Properties predicted by machine learning (not calculations):

Calculations on the (010) face of MgTiN2 in #59 with ML-r2SCAN yield an energy of occupied surface states above the valence band maximum of 0.13 eV.
Calculations on the (201) surface of C3H8Br5N2NaO2Os in P-1 with ML-r2SCAN+rVV10 yield an energy of occupied surface states above the valence band maximum of 0.18 eV.
With ML-r2SCAN, we obtain for the (31-1) surface of CsCr5S8 in C2/m an energy of occupied surface states above the valence band maximum of 0.21 eV.
Calculations on the (210) face of RaLa2SnS7 in #11 with ML-r2SCAN+rVV10 yield an energy of occupied surface states above the valence band maximum of 0.27 eV.
With ML-r2SCAN+rVV10, we obtain for the (010) face of CsScS2 in #14 an energy of occupied surface states above the valence band maximum of 0.18 eV.
With ML-r2SCAN, we obtain for the (010) face of Sr4Zr3O10 in #61 an energy of occupied surface states above the valence band maximum of 0.29 eV.
Calculations on the (10-10) face of La(SiO3)F in #189 with ML-r2SCAN yield an energy of occupied surface states above the valence band maximum of 0.24 eV.
Calculations on the (100) face of zinc thiochromite in #227 with ML-r2SCAN yield an energy of occupied surface states above the valence band maximum of 0.7 eV.
Calculations on the (010) face of PdGeO4 in #63 with ML-r2SCAN+U yield an energy of occupied surface states above the valence band maximum of 0.37 eV.
Calculations on the (102) face of SrNaSeF in #129 with ML-r2SCAN yield an energy of occupied surface states above the valence band maximum of 0.47 eV.
With ML-r2SCAN, we obtain for the (10-14) face of BaAl2O(ScO3)2 in #155 an energy of occupied surface states above the valence band maximum of 0.6 eV.
With ML-r2SCAN, we obtain for the (10-10) face of Sr3Ga3Ge2NbO14 in #150 an energy of occupied surface states above the valence band maximum of 1.0 eV.